## amorphous Sb₅Se₇₂S₂₃
ML-r²SCAN results
remark: a learned potential made the glass
ε_s: 8